AcNbZnGeN₄ (#31), vacancy on the Nb sublattice, under the most favorable growth conditions for the defect / ML-r²SCAN with HSE06 band edges (remark: further charges may be stable) / defect formation energy E^f for a mid-gap Fermi level: 4.36 eV
Nb₂O₅ (#11), Co incorporated on the Nb sublattice / an ML model of the study of a defect (r²SCAN+rVV10, against HSE06's band edges) (remark: further charges may be stable) / energy of formation of the defect with the Fermi energy at the gap centre, in the growth limit that favours it: 2.39 eV